Cmcm CsCuO(100) on F-43m CdTe(111)B, fit 2 / ML-r2SCAN+rVV10 (remark: this method failed a lab check) / work of separation: 0.67 J/m^2
AgInAl4Te8 (space group C2, #5) / ML-r2SCAN+rVV10 (remark: without LO-TO splitting) / highest-frequency Γ mode without LO–TO splitting: 343 cm^-1
Lu3HfN4 (space group Pm-3m, #221) / ML-r2SCAN meta-GGA / estimated VBM–CBM gap: 0.00 eV
Hf2YC2(10-1) surface (space group C2/c, #15) / ML-r2SCAN meta-GGA / vacuum work function: 3.16 eV